Learned estimates of DFT results for materials that may not exist (not first-principles results).

Cs2Au3 (Immm) / ML-r²SCAN+rVV10 / figure of merit ρ0λ 37.2 ×10⁻¹⁶ Ω m²
SrCa3Al3Sn2 (C2) / ML-DFT (r2SCAN) / figure of merit ρ0λ 36.8 ×10⁻¹⁶ Ω m²